# Machine-learning estimates for real and hypothetical materials (not simulated directly)

Ti<sub>2</sub>Te<sub>2</sub>S (P2<sub>1</sub>/m)
functional: ML-DFT-r2SCAN
modulus of rigidity (G): 27.7 GPa

Pt<sub>2</sub>Rh<sub>3</sub> (100) surface (P2<sub>1</sub>/m)
functional: ML-RPBE
H adsorption energy (RPBE): -0.44 eV

Ca on amorphous Al2O3
functional: ML-DFT-r2SCAN
remark: a learned potential made the glass
unrelaxed work of adhesion: 2.82 J/m²

Ba<sub>6</sub>Au<sub>2</sub>P (Pnnm)
functional: ML-DFT-r2SCAN
predicted bandgap: 0.00 eV